Estimated by a model fitted to DFT

1. β-Si3N4, complex of C occupying one N site and Mg on the Si sublattice at nearest-neighbour separation: ML-HSE06 binding energy (positive if they attract) (C_N(+1) + Mg_Si(0) → C_N–Mg_Si(+1)) 1.97 eV
2. diamond cubic Si, interstitial Co next to interstitial Mn: ML-estimated HSE06 binding energy, neutral complex from neutral partners 0.75 eV
3. zinc-blende InP (F-43m), nearest-neighbour configuration of the Be interstitial and substitutional Ga on the P site: ML-HSE06 equilibrium binding energy at the valence band's top -0.03 eV
4. wurtzite GaN, first-neighbour pair formed by Hf substituting for Ga and the Cu_i defect: ML-predicted HSE06 complex binding energy, Hf_Ga(+1) + Cu_i(-1) → Hf_Ga–Cu_i(0) 1.08 eV
5. 2H-MoS2, Sn on Mo's site next to interstitial Ni: ML-estimated HSE06 complex binding energy, Sn_Mo(-1) + Ni_i(+1) → Sn_Mo–Ni_i(0) 0.8 eV
6. 2H-WSe2, 1NN complex of one S atom in place of a host Se atom with the Fe interstitial: ML-HSE06 binding energy (positive if they attract) (S_Se(0) + Fe_i(+2) → S_Se–Fe_i(+2)) 0.01 eV
7. rock-salt MgO, Nb on Mg's site next to Se on O's site: ML-estimated HSE06 energy lowering upon pairing, Nb_Mg(0) + Se_O(0) + e⁻ → Nb_Mg–Se_O(-1) 0.81 eV
8. monoclinic ZrO2, single Nb atom replacing Zr and P on the Zr sublattice on neighbouring sites: ML-estimated HSE06 binding energy (positive if they attract) (Nb_Zr(0) + P_Zr(-1) → Nb_Zr–P_Zr(-1)) 0.19 eV
9. bixbyite In2O3, N at an O site paired with an extra, interstitial Li atom: surrogate HSE06 binding energy of the neutral pair 1.19 eV
10. wurtzite AlN (P63mc), nearest-neighbour configuration of Hf at a site normally held by Al and the Te-on-N substitution: surrogate HSE06 binding energy of the pair in charge state +3 -0.78 eV
11. monoclinic HfO2, one Ta atom in place of a host Hf atom and one Cu atom in an interstitial position on neighbouring sites: ML-estimated HSE06 fixed-charge binding energy (q = -2) 0.28 eV
12. quartz-type GeO2, Be in place of one Ge atom paired with Br substituting for O: ML-HSE06 binding energy (positive if they attract) (between neutral defects) 4.93 eV
13. orthorhombic Si2N2O, single Mn interstitial as a nearest neighbour of the Te_O substitutional defect: ML-predicted HSE06 binding energy of the pair in charge state +3 -0.12 eV
14. alpha-quartz SiO2 (P3221), missing Si atom beside a C_O substitution: ML-HSE06 binding energy (positive if they attract) (C_O(+1) + v_Si(0) → C_O–v_Si(+1)) 8.92 eV
15. 3C-GaP, vacant Ga site and a single Fe interstitial side by side: ML-HSE06 complex binding energy, v_Ga(-2) + Fe_i(+1) → v_Ga–Fe_i(-1) 1.99 eV
16. rhombohedral LaAlO3, 1NN complex of one As atom in place of a host Al atom with a single Al vacancy: ML-predicted HSE06 energy gain upon As_Al(+2) + v_Al(+1) → As_Al–v_Al(+3) 0.01 eV
17. diamond-cubic Ge (Fd-3m), Bi on Ge's site next to interstitial N: ML-predicted HSE06 binding energy in the neutral charge state 0.95 eV
18. rutile SnO2 (P42/mnm), one Hf atom in place of a host Sn atom directly beside Re at a site normally held by Sn: estimated HSE06 binding energy of the pair in charge state +1 0.22 eV
19. Hf0.5Zr0.5O2 in hafnia's polar orthorhombic form, with Hf and Zr in alternate (001) planes, 1NN complex of Zn at a site normally held by Zr with interstitial F: ML-estimated HSE06 binding energy associated with Zn_Zr(0) + F_i(0) → Zn_Zr–F_i(0) 1.16 eV
20. 4H-SiC (P63mc), single C interstitial next to one As atom in place of a host C atom: ML-predicted HSE06 binding energy for all-neutral constituents 1.18 eV
21. diamond, nearest-neighbor pair of a Ni_i interstitial and an As_C substitution: ML-HSE06 binding energy with pair and constituents neutral 2.64 eV
22. β-Ga2O3, La on Ga's site next to interstitial H: ML-predicted HSE06 binding energy (positive if they attract) (between neutral defects) 0.18 eV
23. rutile TiO2, Mg on Ti's site next to interstitial Mn: ML-HSE06 binding energy of the +4 complex 0.53 eV
24. α-Al2O3, complex of magnesium at an aluminum site and a scandium atom occupying an aluminum site: estimated HSE06 complex binding energy for total charge +2 0.1 eV